Estimated by a model fitted to DFT

1. zinc-blende GaAs, Al_Ga-Mn_Ga complex: ML-predicted HSE06 binding energy (positive if they attract) (Fermi level at the valence band's top) 0.02 eV